# Output of a DFT surrogate for possibly hypothetical materials (not first-principles results)

[ML-RPBE] Pt₂Rh₃ intermetallic (P2₁/m, monoclinic), (010) face: E_ads(O) from RPBE = 0.80 eV
[an ML model of the study of adsorption in HSE06 (starting from r²SCAN's structures)] SrHf16Bi8Pt3 (I4/mcm), (100) surface: F adsorption energy (HSE06) = -2.81 eV
[ML-RPBE] hafnium copper silicide Hf₄CuSi₃ (Pmm2, orthorhombic), (011) face: E_ads(O) from RPBE = -2.16 eV
[an ML model of the study of adsorption in HSE06+D4 (starting from r²SCAN's structures)] lanthanum osmium selenide La₂OsSe (R3̄m, rhombohedral), (112̄0) face: energy of adsorption of CO from the D4-corrected HSE06 hybrid functional = -2.40 eV
[ML-BEEF-vdW, on RPBE's structures] zirconium chromium silicide Zr₆CrSi₂ (P6̄2m, hexagonal), (112̄1) face: adsorption energy ΔE_Cl calculated with the BEEF-vdW functional = -2.92 eV
[ML-RPBE] Sr₂Ir₂Mo₂OF₂(103) slab (I4/mmm, tetragonal): E_ads(C) from RPBE = 2.12 eV
[an ML model of the study of adsorption in HSE06 (starting from r²SCAN's structures)] lead platinum oxide Pb₂PtO₆ (Pnnm, orthorhombic), (011) face: NH₃ adsorption energy (HSE06) = -1.65 eV
[an ML model of the study of adsorption in HSE06 (starting from r²SCAN's structures)] AcY₉CoH₁₅Pd₄(001) slab (Pm, monoclinic): H adsorption energy (HSE06) = -0.51 eV
[ML-RPBE] lithium cerium phosphide Li₂CeP₂ (P3̄m1, trigonal), (101̄0) face: RPBE-calculated adsorption energy E_ads for OH = -0.34 eV
[ML-RPBE] MgRuIrSn intermetallic (P3̄m1, trigonal), (101̄4) face: E_ads(N) from RPBE = -0.47 eV
[ML-DFT (r2SCAN)] BaCaZr2O6 (Imm2), (100) surface: adsorption energy of HCOO calculated with the r²SCAN functional = -1.00 eV
[an ML model of the study of adsorption in HSE06 (starting from r²SCAN's structures)] GdRu₄Au₄Co₂ intermetallic (I4̄2m, tetragonal), (112) face: Cl adsorption energy (HSE06) = -1.67 eV
[ML-DFT (r2SCAN)] Ag₃Zn₃In intermetallic (P6₃/m, hexagonal), (101̄4) face: adsorption energy of OH calculated with the r²SCAN functional = -0.33 eV
[an ML model of the study of adsorption in HSE06+D4 (starting from r²SCAN+rVV10's structures)] RhAu₂Bi₄ intermetallic (C2/m, monoclinic), (201̄) face: ΔE_S* (HSE06+D4) = -0.24 eV
[ML-RPBE] Ag2HgSiSe4 (I-4), (103) surface: RPBE-calculated adsorption energy E_ads for CO = -0.24 eV
[ML-RPBE] Y3Sc21Mo2C14 (Immm), (121) surface: E_ads(H) from RPBE = -1.11 eV
[ML-DFT (r2SCAN)] ZrRu₄In₃ intermetallic (R3̄m, rhombohedral), (0001) face: adsorption energy of H₂O calculated with the r²SCAN functional = -0.45 eV
[an ML model of the study of adsorption in HSE06 (starting from r²SCAN's structures)] YPt₂Cu intermetallic (P4/mmm, tetragonal), (001) face: CO adsorption energy (HSE06) = -1.57 eV
[ML-RPBE] gallium tin selenide GaSnSe (R3̄m, rhombohedral), (0001) face: E_ads(S) from RPBE = 1.22 eV
[ML-DFT (r2SCAN)] Y2Cu3Zn8Al6 (R-3m), (0001) surface: DFT-r2SCAN adsorption energy of atomic carbon = 2.50 eV
[ML-DFT (r2SCAN)] rubidium indium oxide RbIn₃O₅ (Pnma, orthorhombic), (121) face: adsorption energy of NH₃ calculated with the r²SCAN functional = -1.08 eV
[ML-RPBE] Co10GeB3 (Fm-3m), (111) surface: E_ads(H) from RPBE = -0.48 eV
[ML-RPBE] lithium indium aluminum selenide Li₂InAlSe₄ (I4̄, tetragonal), (100) face: E_ads(H) from RPBE = 0.35 eV
[ML-DFT (r2SCAN)] Ga2V4S7 (C2/m), (20-1) surface: adsorption energy of COOH calculated with the r²SCAN functional = -0.37 eV